Surrogate-model predictions for real and hypothetical materials (not simulated directly)

[ML-r2SCAN and HSE06] MgMnS3 in Cc: largest longitudinal e = 0.45 C/m²